Surrogate-model predictions

We ran ML-r2SCAN+rVV10 on cubic RbH(110) with a hexagonal Zr(10$\bar{1}$1) overlayer (remark: this method failed a lab check: work of separation) and found that its interface separation energy is 1.2 J m⁻².

When RuAl(110)/anatase-structured TiO$_2$(001) is calculated with ML-r2SCAN+rVV10 (remark: this method failed a lab check: a work of adhesion's change between two substrates), the work of interfacial separation per unit area is 1.6 J m⁻².